Learned estimates of DFT results for materials that may not exist (not first-principles results):

## I4/mmm Y2BiO2(103) on P6222 WGe2(10-10)
ML-r2SCAN+rVV10 with HSE06 band edges results
remark: this method failed a lab check
electron barrier height: 0.69 eV

## Ba2Au2CrF12 (Imma)
ML-r2SCAN+U results
E_f: -2.73 eV per atom

## bilayer TaNi2Te2
ML-r2SCAN+rVV10 results
remark: this method failed a lab check
work of separation: 0.371 J m⁻²

## Na2TiOS2 (P21/c)
ML-r²SCAN results
E_f: -1.92 eV per atom

## trigonal Sr2C13O2(01-11) surface (P321)
ML-r²SCAN results
E_surf: 1.13 J m⁻²

## trigonal Sr3Li8MgO8 (P-3m1)
ML-r²SCAN results
ε∞: 3.17

## Fm-3m PbSe(100) on I4/mmm Ca2ZnN2(001), fit 2
ML-r2SCAN+rVV10 with HSE06 band edges results
valence band offset (film relative to the substrate): -0.23 eV

## rhombohedral CaCoZr2O6 (R-3)
ML-HSE06 results
predicted band gap: 4.46 eV

## orthorhombic Y5Bi3 (Pnma)
ML-r2SCAN, quasi-harmonic to first order results
mean linear thermal expansion coefficient at 300 K from r2SCAN: 12.9 ppm/K

## monoclinic Bi2MgO4(22-1) surface (C2/m)
ML-r²SCAN results
E_surf: 0.44 J m⁻²

## Rh2VGe2 (P-3m1), (0001) surface
ML-RPBE results
DFT (RPBE) adsorption energy for Cl*: -0.40 eV

## Sn(100)/1L Bi2Se3
ML-r2SCAN+rVV10 results
work of adhesion W_adh for rigid separation: 0.40 J m⁻²

## rhombohedral Y3Ag3SnS8 (R-3m)
ML-HSE06 results
predicted band gap: 1.21 eV

## orthorhombic Cu2HgSiSe2S2 (Fmm2), P_Si
ML-HSE06 results
remark: further charges may be stable
(+/0) thermodynamic transition level above the valence band edge: 1.28 eV

## rhombohedral Hg2Ni3TeO8 (R-3m)
ML-r2SCAN+U results
bulk elastic modulus: 147 GPa

## triclinic TlCO3 (P-1), at 300 kelvin
ML-r2SCAN+U results
isotope-pure lattice thermal conductivity (LTC): 0.75 W/m-K

## cubic Cu4HfTe4 (P-43m)
ML-r2SCAN and r2SCAN+rVV10 results
εs: 9.8

## amorphous Al44Ti31Hf25 oxynitride with 26% N
ML-r2SCAN+rVV10 results
remark: a learned potential made the glass
tensile modulus: 159 GPa

## cubic RbAg3HfSe4 (P-43m), v_Se⁰, Se-rich limit
ML-r²SCAN results
E_form: 2.74 eV

## monoclinic C8H12Br4 (P21/c)
ML-r2SCAN+rVV10 results
effective mass of electrons: 2.00 m_e

## orthorhombic Y2ZnO4 (Pnma)
ML-r2SCAN, averaged at 300 K, over all directions results
mean hole effective mass mh*: 2.58 m_e

## Y0.37Al0.3Hf0.17Zr0.16O1.66 glass
ML-r2SCAN+rVV10 results
remark: a learned potential made the glass
formation energy relative to the pure elements: -3.64 eV per atom

## calcium tungsten oxynitride glass (Ca0.58W0.42O0.701N0.759)
ML-r2SCAN+rVV10 results
remark: a learned potential made the glass
formation energy relative to the pure elements: -2.01 eV per atom

## RuAl(110) on PbF2(110) (fluorite structure)
ML-r2SCAN+rVV10 with HSE06 band edges results
electron barrier height: 2.30 eV